Estimates, from a fitted model

Columns: ML-estimated band gap E_g [eV]; ML-estimated thermal conductivity κ [W/(m K)]; ML-estimated highest Raman-active frequency [cm⁻¹]
Nb$_3$SiHO$_{10}$ = 3.61 2.32 1700
SrC2S1.85O0.15N2 = 4.53 2.15 2000
ZnCd2Hg2Te5 = 0.74 0.79 180
K$_2$Tc$_3$H$_3$C$_3$S$_4$O$_6$ = 2.57 1.98 2500
As$_2$Se$_{0.24}$S$_{2.76}$ = 2.23 1.28 390
Fe$_7$O$_5$F$_{9.35}$Cl$_{1.65}$ = 2.51 4.27 750
Gd$_2$CdTe$_4$ = 1.22 1.12 170
Ti0.12Cu0.5Pb1.75Se3.88O = 0.99 0.60 530
K3AsO11Br2 = 3.67 1.15 910
Cs$_2$Li$_{0.8}$Ag$_{0.2}$PS$_4$ = 3.10 0.51 650
SnAs$_2$S$_6$ = 2.08 2.24 410
N$_{0.75}$As$_{0.25}$ = 3.38 9.2 1700
CsSnAsSe$_5$ = 1.60 0.58 300
Mg$_{0.97}$Li$_{0.05}$Ga$_{1.93}$O$_4$ = 5.46 10.6 740
Rb$_6$Y$_3$GaPd$_9$S$_{18}$ = 1.51 1.20 400
KGeAl$_3$O$_7$ = 6.02 3.31 990
In$_2$NiTe$_4$ = 0.61 1.45 210
KGa(TeO$_3$)$_2$ = 4.12 1.54 790
K$_{0.96}$Na$_{0.04}$InZnS$_3$ = 3.03 1.56 370
Cs$_2$WCuS$_4$ = 2.30 1.08 480
Er$_2$Sn$_{1.3}$Pt$_{0.7}$O$_7$ = 2.76 2.82 720
Li2Te0.75Se0.25S3 = 2.05 1.27 400
Rb$_3$Al$_{2.7}$Ga$_{0.3}$Ge$_7$S$_{20}$ = 3.26 0.94 510
La$_{0.2}$Pr$_{0.8}$O$_3$H$_3$ = 5.26 1.75 3500